β-Ga2O3/β-AlGaO3 heterojunction on β-In0.25Ga1.75O3(001)
functional: an ML model of a dielectric-dependent hybrid + spin-orbit coupling
remark: this method failed a lab check
electron barrier from β-Ga2O3 into β-AlGaO3: 0.85 eV